Machine-learning estimates, not calculations

cubic LaCd(100) covered by hexagonal Zr(0001) by estimated r2SCAN+rVV10 → work of separation 2.31 J/m²